Ca2YAl3In4Pd4 (P1) by ML-r2SCAN -> imaginary part of the interband dielectric function at 5 eV 5.80
Ba2Pd5P4 (Fmmm) by ML-r²SCAN+rVV10 -> imaginary part of the interband dielectric function at 5 eV 6.40
Ga4Cu4Y3 (Immm) by ML-r2SCAN -> imaginary part of the interband dielectric function at 5 eV 8.6
Au4Pd7Ir6Y11Ca (Pmmm) by ML-r2SCAN -> imaginary part of the interband dielectric function at 5 eV 7.74
InPd2La (Fm-3m) by ML-r2SCAN -> imaginary part of the interband dielectric function at 5 eV 9.1
In9B (P21/m) by ML-r2SCAN -> imaginary part of the interband dielectric function at 5 eV 1.78
SrLi4P3 (P4/mmm) by ML-r2SCAN -> imaginary part of the interband dielectric function at 5 eV 8.5
W5Mo12Fe2Ta (P-3m1) by ML-r2SCAN -> imaginary part of the interband dielectric function at 5 eV 19.6
Rh6Sn7Ce2La2Sr (P-4m2) by ML-r2SCAN -> imaginary part of the interband dielectric function at 5 eV 8.03
Ga3InLa (I-4m2) by ML-r2SCAN -> imaginary part of the interband dielectric function at 5 eV 6.38
YPtSn (P-62m) by ML-r2SCAN -> imaginary part of the interband dielectric function at 5 eV 8.8
Mg3Hf3Si2P (Cm) by ML-r2SCAN -> imaginary part of the interband dielectric function at 5 eV 10.2
Zr3La8Se5 (Ibam) by ML-r²SCAN+rVV10 -> imaginary part of the interband dielectric function at 5 eV 6.56
Ir2TaMg (Pmmm) by ML-r2SCAN -> imaginary part of the interband dielectric function at 5 eV 12.5
SnPd2BaAs (I4/mmm) by ML-r2SCAN -> imaginary part of the interband dielectric function at 5 eV 6.43
BiPt4P (C2/m) by ML-r2SCAN -> imaginary part of the interband dielectric function at 5 eV 9.0
Cu4RhHf (Cmce) by ML-r2SCAN -> imaginary part of the interband dielectric function at 5 eV 8.27
CoPtVMg (F-43m) by ML-r2SCAN -> imaginary part of the interband dielectric function at 5 eV 7.17
ErSi2 (I41/amd) by ML-r2SCAN -> imaginary part of the interband dielectric function at 5 eV 9.1
CoPdGe (I4/mmm) by ML-r2SCAN -> imaginary part of the interband dielectric function at 5 eV 8.9
Pt2P (Pmma) by ML-r2SCAN -> imaginary part of the interband dielectric function at 5 eV 9.5
In2Sc6N (Fm-3m) by ML-r2SCAN -> imaginary part of the interband dielectric function at 5 eV 8.5
Sn13Zn4La3 (Pm-3n) by ML-r2SCAN -> imaginary part of the interband dielectric function at 5 eV 5.36
HfAg2Lu2 (P4_2/mnm) by ML-r2SCAN -> imaginary part of the interband dielectric function at 5 eV 5.21
Zn2Cu7SbPd14 (P6_3mc) by ML-r2SCAN -> imaginary part of the interband dielectric function at 5 eV 5.74
Ag4In4LaCa (P4/nmm) by ML-r2SCAN -> imaginary part of the interband dielectric function at 5 eV 4.66
Al5PtMg (P4/mmm) by ML-r2SCAN -> imaginary part of the interband dielectric function at 5 eV 4.68
Ca2S (I4/mmm) by ML-r²SCAN+rVV10 -> imaginary part of the interband dielectric function at 5 eV 3.65
PtTa4Si2O (P-6m2) by ML-r2SCAN -> imaginary part of the interband dielectric function at 5 eV 9.8
Ca4Zr3Cd3Tc6Au (P63/mmc) by ML-r2SCAN -> imaginary part of the interband dielectric function at 5 eV 6.36
Mn4TaZr (P2/m) by ML-r2SCAN -> imaginary part of the interband dielectric function at 5 eV 10.2
GaNi2Te3 (P2_1/m) by ML-r²SCAN+rVV10 -> imaginary part of the interband dielectric function at 5 eV 7.50